Surrogate-model predictions

[estimated r2SCAN+rVV10] P4/mmm NbIr(110) on Pbam Ru5Si3(110): separation work = 5.63 J m-2
[estimated r2SCAN+rVV10] cubic SrTl(111)/cubic SrPd2(111) interface: separation work = 1.91 J m-2